Estimates for ideal, clean interfaces

Task: estimate the ML-predicted r²SCAN+rVV10 result for HoRh(110) [Pm3̄m]/lead iodide (0001) [P6₃mc] [4H polytype] (remark: this method failed a lab check: work of separation).
Answer: work of separation 0.96 J/m²